Surrogate-model predictions.

Crystal & Method & Remark & Result \\
\hline
Zn$_{0.1875}$Cd$_{0.8125}$Se/In$_{0.9375}$Ga$_{0.0625}$As$_{0.4375}$Sb$_{0.5625}$ interface, strained to InP (001) & ML-HSE06 + spin-orbit coupling & this method failed a lab check & valence band offset of Zn$_{0.1875}$Cd$_{0.8125}$Se with respect to In$_{0.9375}$Ga$_{0.0625}$As$_{0.4375}$Sb$_{0.5625}$ -1.5 eV \\
Al$_{0.875}$Ga$_{0.125}$As/CdS interface, strained to GaAs (001) & ML-HSE06 + spin-orbit coupling & this method failed a lab check & valence band offset of Al$_{0.875}$Ga$_{0.125}$As with respect to CdS 1.0 eV \\
Si0.75Ge0.15625Sn0.09375/Si0.09375Ge0.90625 on ZnTe(110) & ML-HSE06 + spin-orbit coupling & this method failed a lab check & valence band offset of Si$_{0.75}$Ge$_{0.15625}$Sn$_{0.09375}$ with respect to Si$_{0.09375}$Ge$_{0.90625}$ -0.3 eV \\
InAs$_{0.9375}$Sb$_{0.0625}$/Al$_{0.875}$Ga$_{0.125}$As$_{0.9375}$Sb$_{0.0625}$ interface, strained to InP (001) & ML-HSE06 + spin-orbit coupling & this method failed a lab check & valence band offset of InAs$_{0.9375}$Sb$_{0.0625}$ with respect to Al$_{0.875}$Ga$_{0.125}$As$_{0.9375}$Sb$_{0.0625}$ 0.5 eV \\
In$_{0.375}$Ga$_{0.625}$As/In$_{0.4375}$Al$_{0.5625}$As$_{0.5}$Sb$_{0.5}$ interface, strained to GaSb (001) & ML-HSE06 + spin-orbit coupling & this method failed a lab check & valence band offset of In$_{0.375}$Ga$_{0.625}$As with respect to In$_{0.4375}$Al$_{0.5625}$As$_{0.5}$Sb$_{0.5}$ 0.1 eV \\
Si0.59375Ge0.28125Sn0.125/Si on Si0.25Ge0.75(001) & ML-HSE06 + spin-orbit coupling & this method failed a lab check & valence band offset of Si$_{0.59375}$Ge$_{0.28125}$Sn$_{0.125}$ with respect to Si 0.3 eV \\
MgSe$_{0.375}$Te$_{0.625}$/CdS$_{0.0625}$Se$_{0.9375}$ interface, strained to InP (001) & ML-HSE06 + spin-orbit coupling & this method failed a lab check & valence band offset of MgSe$_{0.375}$Te$_{0.625}$ with respect to CdS$_{0.0625}$Se$_{0.9375}$ 0.2 eV \\
In$_{0.1875}$Ga$_{0.8125}$As$_{0.5}$P$_{0.5}$/GaAs$_{0.875}$Sb$_{0.125}$ interface, strained to Al$_{0.3125}$Ga$_{0.6875}$As (001) & ML-HSE06 + spin-orbit coupling & this method failed a lab check & valence band offset of In$_{0.1875}$Ga$_{0.8125}$As$_{0.5}$P$_{0.5}$ with respect to GaAs$_{0.875}$Sb$_{0.125}$ -0.4 eV \\
Zn0.0625Mg0.9375Te/CdS0.125Te0.875 on GaSb(001) & ML-HSE06 + spin-orbit coupling & this method failed a lab check & valence band offset of Zn$_{0.0625}$Mg$_{0.9375}$Te with respect to CdS$_{0.125}$Te$_{0.875}$ -0.6 eV \\
In$_{0.9375}$Ga$_{0.0625}$As/In$_{0.75}$Al$_{0.0625}$Ga$_{0.1875}$As interface, strained to GaSb (001) & ML-HSE06 + spin-orbit coupling & this method failed a lab check & valence band offset of In$_{0.9375}$Ga$_{0.0625}$As with respect to In$_{0.75}$Al$_{0.0625}$Ga$_{0.1875}$As 0.0 eV \\
In0.125Ga0.875As/Si on Si0.25Ge0.75(001) & ML-HSE06 + spin-orbit coupling & this method failed a lab check & valence band offset of In$_{0.125}$Ga$_{0.875}$As with respect to Si 0.2 eV \\
GaAs/Al0.5Ga0.5As0.6875Sb0.3125 on GaP(110) & ML-HSE06 + spin-orbit coupling & this method failed a lab check & valence band offset of GaAs with respect to Al$_{0.5}$Ga$_{0.5}$As$_{0.6875}$Sb$_{0.3125}$ -0.3 eV \\
In$_{0.25}$Ga$_{0.75}$As$_{0.6875}$Sb$_{0.3125}$/In$_{0.875}$Al$_{0.125}$As$_{0.1875}$P$_{0.8125}$ interface, strained to GaSb (001) & ML-HSE06 + spin-orbit coupling & this method failed a lab check & valence band offset of In$_{0.25}$Ga$_{0.75}$As$_{0.6875}$Sb$_{0.3125}$ with respect to In$_{0.875}$Al$_{0.125}$As$_{0.1875}$P$_{0.8125}$ 0.6 eV \\
AlP$_{0.125}$Sb$_{0.875}$/In$_{0.3125}$Al$_{0.375}$Ga$_{0.3125}$As$_{0.6875}$Sb$_{0.3125}$ interface, strained to InAs (001) & ML-HSE06 + spin-orbit coupling & this method failed a lab check & valence band offset of AlP$_{0.125}$Sb$_{0.875}$ with respect to In$_{0.3125}$Al$_{0.375}$Ga$_{0.3125}$As$_{0.6875}$Sb$_{0.3125}$ -0.1 eV \\
InP/Hg0.4375Zn0.5625Se0.125Te0.875 on Zn0.375Cd0.625Se(001) & ML-HSE06 + spin-orbit coupling & this method failed a lab check & valence band offset of InP with respect to Hg$_{0.4375}$Zn$_{0.5625}$Se$_{0.125}$Te$_{0.875}$ -0.8 eV \\
In$_{0.1875}$Al$_{0.8125}$N/Al$_{0.6875}$Ga$_{0.3125}$N interface, strained to GaN (0001) & ML-HSE06 + spin-orbit coupling & this method failed a lab check & valence band offset of In$_{0.1875}$Al$_{0.8125}$N with respect to Al$_{0.6875}$Ga$_{0.3125}$N 0.1 eV \\
In$_{0.875}$Al$_{0.125}$As/In$_{0.75}$Al$_{0.25}$P interface, strained to InAs$_{0.1875}$P$_{0.8125}$ (001) & ML-HSE06 + spin-orbit coupling & this method failed a lab check & valence band offset of In$_{0.875}$Al$_{0.125}$As with respect to In$_{0.75}$Al$_{0.25}$P 0.5 eV \\
InAs/In0.25Al0.1875Ga0.5625As0.5Sb0.5 on GaAs(001) & ML-HSE06 + spin-orbit coupling & this method failed a lab check & valence band offset of InAs with respect to In$_{0.25}$Al$_{0.1875}$Ga$_{0.5625}$As$_{0.5}$Sb$_{0.5}$ -0.3 eV \\
Si0.71875Ge0.28125/Si0.8125Ge0.1875 on Si0.59Ge0.41(001) & ML-HSE06 + spin-orbit coupling & this method failed a lab check & valence band offset of Si$_{0.71875}$Ge$_{0.28125}$ with respect to Si$_{0.8125}$Ge$_{0.1875}$ 0.0 eV \\
In$_{0.3125}$Ga$_{0.6875}$As$_{0.1875}$P$_{0.8125}$/Al$_{0.0625}$Ga$_{0.9375}$As$_{0.8125}$P$_{0.1875}$ interface, strained to In$_{0.125}$Ga$_{0.875}$P (110) & ML-HSE06 + spin-orbit coupling & this method failed a lab check & valence band offset of In$_{0.3125}$Ga$_{0.6875}$As$_{0.1875}$P$_{0.8125}$ with respect to Al$_{0.0625}$Ga$_{0.9375}$As$_{0.8125}$P$_{0.1875}$ -0.2 eV \\
Mg$_{0.125}$Cd$_{0.1875}$Zn$_{0.6875}$O/In$_{0.1875}$Al$_{0.5}$Ga$_{0.3125}$N interface, strained to Al$_{0.1875}$Ga$_{0.8125}$N (10$\bar{1}$0) & ML-HSE06 + spin-orbit coupling & this method failed a lab check & valence band offset of Mg$_{0.125}$Cd$_{0.1875}$Zn$_{0.6875}$O with respect to In$_{0.1875}$Al$_{0.5}$Ga$_{0.3125}$N 0.2 eV \\
Al0.1875Ga0.8125Sb/In0.25Ga0.75Sb on AlSb(001) & ML-HSE06 + spin-orbit coupling & this method failed a lab check & valence band offset of Al$_{0.1875}$Ga$_{0.8125}$Sb with respect to In$_{0.25}$Ga$_{0.75}$Sb -0.1 eV \\
In$_{0.0625}$Al$_{0.3125}$Ga$_{0.625}$N/Al$_{0.5}$Ga$_{0.5}$N interface, strained to GaN (0001) & ML-HSE06 + spin-orbit coupling & this method failed a lab check & valence band offset of In$_{0.0625}$Al$_{0.3125}$Ga$_{0.625}$N with respect to Al$_{0.5}$Ga$_{0.5}$N 0.2 eV \\
Si$_{0.96875}$Sn$_{0.03125}$/Sn interface, strained to Si$_{0.5}$Ge$_{0.5}$ (001) & ML-HSE06 + spin-orbit coupling & this method failed a lab check & valence band offset of Si$_{0.96875}$Sn$_{0.03125}$ with respect to Sn -0.8 eV \\